Estimates, from a fitted model

Columns: ML-estimated bulk modulus [GPa]; ML-estimated formation energy [eV per atom]; ML-estimated θ_D [kelvin]
Al0.768Sn0.032Co6.32W0.88 = 208 -0.10 449
cubic ZrAl2.68Zn0.32 (space group Pm-3m) = 104 -0.52 532
Ge1 Ru1 Ti1 = 194 -0.70 404
In1.71K0.19Mo6Se6 = 37.3 -0.50 193
EuPd2.94Ni0.06B0.32 = 128 -0.66 225
Mg1 Ni1 O6 Si2 = 139 -2.80 720
Ge2 O7 Sn1 Sr1 = 103 -2.27 409
Ag0.2Ga0.005Au0.095Te0.7 (space group Pm-3m) = 40.1 -0.07 168
Ba1 F3 Rb1 = 38.0 -3.64 245
Sm0.17Hf1.83Sb = 111 -0.71 224
CaBa2Ga2N4 = 92 -0.83 364
As1 Re3 = 288 0.01 340
Zn0.05Cd0.95Ga2Se4 = 42.3 -0.75 228
Nb1 O4 P1 = 60 -2.65 454
Ga1 I1 = 19.9 -0.43 155
Co2 S3 = 104 -0.53 454
Al1 Ba1 H6 K1 = 29.1 -0.41 334
Cl8 Na6 Pd1 = 22.0 -1.78 249
Al1 Ge6 Y3 = 80 -0.67 322
Ce12 In1 O22 Re3 = 139 -3.31 355
Mg1 Pt1 = 134 -0.80 297
Fe2Si2O7 = 125 -2.46 608
Ni1 V9 = 172 -0.09 422
F6 Mn4 O1 = 94 -2.79 402